Estimates for ideal, clean interfaces

[ML-predicted r2SCAN+rVV10] TiW(100) (Fd-3m) [bcc (100)] deposited on CoB(001) (Pnma): work of interfacial separation = 4.88 J m⁻²
[ML-predicted r2SCAN+rVV10] CaCl2(100) (Pnnm) deposited on BiSe2(10-1) (C2/m): work of interfacial separation = 0.48 J m⁻²
[ML-predicted r2SCAN+rVV10] Ga(111) (Cmce) deposited on PtGe2(010) (Pnnm): work of interfacial separation = 1.88 J m⁻²
[ML-predicted r2SCAN+rVV10] Be2C(111) (Fm-3m) deposited on Rb2PtS2(013) (Immm): work of interfacial separation = 0.62 J m⁻²